Estimated by a model fitted to DFT

Q: What does estimated r²SCAN+rVV10 give for cubic Li2S(111) with an orthorhombic W2C(010) overlayer (remark: this method failed a lab check: work of separation)?
A: The ideal work of separation (W_sep) is 1.6 J/m².

Task: estimate the estimated r²SCAN+rVV10 result for kagome CoSn(10-10) with a L21 Co2FeAl(111) overlayer.
Answer: ideal work of separation (W_sep) 3.54 J/m²

Task: estimate the estimated r²SCAN+rVV10 result for orthorhombic RuAs2(010) with a hexagonal Y5Ge3(10-10) overlayer (remark: this method failed a lab check: work of separation).
Answer: ideal work of separation (W_sep) 2.46 J/m²

Q: What does estimated r²SCAN+rVV10 give for CrB-type TaB(111) with a cubic NbN(100) overlayer?
A: The ideal work of separation (W_sep) is 3.38 J/m².

Q: What does estimated r²SCAN+rVV10 give for hexagonal Ti(0001) with a trigonal SiTe2(10-10) overlayer?
A: The ideal work of separation (W_sep) is 2.79 J/m².

Task: estimate the estimated r²SCAN+rVV10 result for cubic Mg3NF3(100) with a tetragonal Ta2B(001) overlayer (remark: this method failed a lab check: work of separation).
Answer: ideal work of separation (W_sep) 1.75 J/m²

Q: What does estimated r²SCAN+rVV10 give for α2-Ti3Al(0001) with a fcc Cu(110) overlayer?
A: The ideal work of separation (W_sep) is 3.82 J/m².

Task: estimate the estimated r²SCAN+rVV10 result for tetragonal GeO2(100) with a tetragonal PaAs2(001) overlayer (remark: this method failed a lab check: work of separation).
Answer: ideal work of separation (W_sep) 1.35 J/m²

Task: estimate the estimated r²SCAN+rVV10 result for Im-3m Nb(110) on Cmcm AgCuS(110) (remark: this method failed a lab check: work of separation).
Answer: ideal work of separation (W_sep) 2.93 J/m²

Q: What does estimated r²SCAN+rVV10 give for a film of CuAu(101) on α-MoB-structured MoB(110) (remark: this method has passed no lab check, and failed one on pairs that react)?
A: The separation work is 2.81 J/m².

Q: What does estimated r²SCAN+rVV10 give for cubic Cs2TeCl6(110) with a rhombohedral InF3(10-14) overlayer?
A: The ideal work of separation (W_sep) is 0.56 J/m².

Task: estimate the estimated r²SCAN+rVV10 result for orthorhombic SrCaSn(001) with a tetragonal SnO(001) overlayer.
Answer: ideal work of separation (W_sep) 0.49 J/m²

Q: What does estimated r²SCAN+rVV10 give for cubic BN(110) with a rhombohedral NiCl2(0001) overlayer?
A: The ideal work of separation (W_sep) is 0.28 J/m².

Q: What does estimated r²SCAN+rVV10 give for MAX-phase Zr2InN(0001) with a hexagonal Ti2AlC(0001) overlayer?
A: The ideal work of separation (W_sep) is 3.85 J/m².

Q: What does estimated r²SCAN+rVV10 give for TaN(10-10) (P-6m2) with an AuCu3-type TmIn3(110) overlayer?
A: The ideal work of separation (W_sep) is 1.85 J/m².

Q: What does estimated r²SCAN+rVV10 give for WC-type ZrTe(10-10) with a cubic ZrRh3(100) overlayer?
A: The ideal work of separation (W_sep) is 2.62 J/m².